Within ML-r2SCAN+rVV10 with HSE06 band edges, Sn on Sb's site in Sr2MgBiSb [Cmc21] (remark: further charges may be stable) is found to have an E(-1/0) - E_VBM of 0.31 eV. Within ML-HSE06, a C atom occupying a N lattice site in Mg₂InPN₄ [Pmn2₁] (remark: further charges may be stable) is found to have an E(-1/0) - E_VBM of 1.88 eV. A Si interstitial in ordered Ge₀.₅Si₀.₅As [Pm] was studied in ML-r2SCAN with HSE06 band edges (remark: further charges may be stable), where its E(-1/0) - E_VBM equals 1.01 eV. Within ML-r2SCAN with HSE06 band edges, Au on Ge's site in BaGeF6 [R-3m] (remark: further charges may be stable) is found to have an E(-1/0) - E_VBM of 3.87 eV.